Neural-network predictions:

Compound; Theory; Result
P42/mnm IrO2(110) on Im-3m W(110); ML-r2SCAN+rVV10; ΔΦ (IrO2 relative to W) 1.10 eV
cubic ZrN(100)/orthorhombic FeB(110) interface; ML-r2SCAN+rVV10; ΔΦ (ZrN relative to FeB) -2.79 eV
orthorhombic Cu3Sn(021)/fcc Cu(100) interface, lattice match 4; ML-r2SCAN+rVV10; ΔΦ (Cu3Sn relative to Cu) -0.04 eV
tetragonal Ta2Ni(110)/hexagonal TaSi2(0001) interface; ML-r2SCAN+rVV10; ΔΦ (Ta2Ni relative to TaSi2) -0.27 eV
bcc V(100)/orthorhombic Ni2Ge(001) interface; ML-r2SCAN+rVV10; ΔΦ (V relative to Ni2Ge) -0.84 eV
C2/m NbTe2(20-1) on P63/mmc Ru(0001), fit 2; ML-r2SCAN+rVV10; ΔΦ (NbTe2 relative to Ru) -0.10 eV
Cmcm Hf3AlN(021) on Fm-3m Rh2P(111); ML-r2SCAN+rVV10; ΔΦ (Hf3AlN relative to Rh2P) -0.47 eV
hexagonal Hf5Si3(10-10)/A15 Nb3Te(110) interface; ML-r2SCAN+rVV10; ΔΦ (Hf5Si3 relative to Nb3Te) 0.37 eV